Approximate values from a learned model for real and hypothetical materials.

AlP (110) on a V2O5 (001) substrate
functional: ML-r2SCAN+rVV10 with HSE06 band edges
valence-band edge of the film above that of the substrate: 1.75 eV

monoclinic Tl2In3AsOF8 in C2/m, No. 12
functional: ML-HSE
predicted band gap: 2.73 eV

NaCl (100) on a Nb2Se9 (001) substrate
functional: ML-r2SCAN+rVV10 with HSE06 band edges
valence-band edge of the film above that of the substrate: -1.94 eV

monoclinic BaLaInSe4 in P21, No. 4
functional: ML-r2SCAN+rVV10 and HSE06
high-frequency dielectric constant: 6.00

orthorhombic TeSeO4 in Pmc21, No. 26
functional: ML-r2SCAN+U
shear modulus G: 20.3 GPa

Ge12As10Ga78 glass
functional: ML-r2SCAN+D3
remark: a learned potential made the glass
predicted electronic gap not counting tail states: 1.66 eV

Ba6ScGa10Sn12Pt9 in I4/mmm
functional: ML-r²SCAN
shear modulus G: 31.1 GPa

film of Yb3Ge5 on ZnS (001)
functional: ML-r²SCAN
interfacial energy σ: -0.46 J/m^2

monoclinic YSc15Ta16O64 in C2, No. 5
functional: ML-r²SCAN
average electron effective mass: 3.9 m_0

Pt2Sn3 in P63/mmc, neutral Pt vacancy, Pt-rich
functional: ML-r²SCAN
formation energy: 1.61 eV

trigonal barium tetrathiophosphate (11-20) in P-3m1, No. 164
functional: ML-r²SCAN
surface energy σ: 0.33 J/m^2

triclinic LiCa2YSe4 in P1, No. 1
functional: ML-r²SCAN
predicted band gap: 2.12 eV

rhombohedral Ba6Ta5S18 in R-3m, No. 166
functional: ML-r²SCAN
B_0: 49.1 GPa

Cu2HgSiTe4 in I-42m, Sm on Hg's site
functional: ML-r2SCAN+rVV10 with HSE06 band edges
remark: further charges may be stable; 4f levels left out
donor level (+/0) above E_v: 0.81 eV

double perovskite Ca2ScSbO6
functional: ML-r²SCAN
static dielectric constant κ: 17.8

Ta2Co on GaN(000-1)
functional: ML-r2SCAN with HSE06 band edges
remark: this method failed a lab check
Φ_Bn: 0.81 eV

LiClO2 bilayer
functional: ML-r2SCAN+rVV10
remark: this method failed a lab check
energy per unit area required to separate the layers: 0.285 J/m^2

amorphous 71.6SiO2-13.6Sc2O3-14.8MgO (mol%)
functional: ML-HSE
remark: a learned potential made the glass
predicted energy gap including band tails: 5.62 eV

tetragonal CaMn(SeO4)2 in I-4m2, No. 119
functional: ML-r2SCAN+U and HSE06
static dielectric constant κ: 10.4

film of PtSn on 4H-SiC (0001)
functional: ML-r2SCAN with HSE06 band edges
remark: this method failed a lab check
Φ_Bn: 1.69 eV

Pt (111)/Ba5Nb4O15 (0001) contact
functional: ML-r2SCAN+rVV10 with HSE06 band edges
remark: this method failed a lab check
Φ_Bn: 1.13 eV

amorphous Ta57Ni27Al16 oxide
functional: ML-r2SCAN with HSE06's shift
remark: a learned potential made the glass; this method failed a lab check
predicted Tauc gap: 4.66 eV

rhombohedral Zn8TiSn7N16 in R-3m, No. 166
functional: ML-HSE
predicted band gap: 1.89 eV

rhombohedral LaAlO3 (11-20) on a trigonal GeO2 (10-10) substrate, coincidence cell 2
functional: ML-r2SCAN+rVV10 with HSE06 band edges
valence-band edge of the film above that of the substrate: 1.59 eV

RaPd2O4 in P4/mnc, (100) surface
functional: ML-r2SCAN+rVV10
valence band maximum below the vacuum level: 4.36 eV

monoclinic AgAl5Nb4O18 in Cm, No. 8
functional: ML-r²SCAN
m_h*: 14.1 m_0

orthorhombic Rb2HgSiS4 in Pmn21, No. 31, interstitial Rb diffusion, ion charge: 1, path: the easiest
functional: ML-HSE06 on a learned potential's paths
migration barrier: 0.15 eV

triclinic La10AlCo7B14O48 in P-1, No. 2
functional: ML-r²SCAN
m_h*: 10.8 m_0

monoclinic BaAl3NO5 in P21/m, No. 11
functional: ML-r²SCAN
high-frequency dielectric constant: 3.10

TbHg (111)/ZnGeAs2 (100) contact
functional: ML-r2SCAN+rVV10 with HSE06 band edges
remark: this method failed a lab check; 4f levels left out
Φ_Bn: 0.50 eV

rhombohedral SbCu in R-3m, No. 166
functional: ML-r²SCAN
bulk resistivity at room temperature: 13.2 μΩ-cm

NaBr (100)/RuAl (110) interface, coincidence cell 2
functional: ML-r2SCAN+rVV10
remark: this method failed a lab check
work per unit area to separate the interface into two free surfaces: 0.57 J/m^2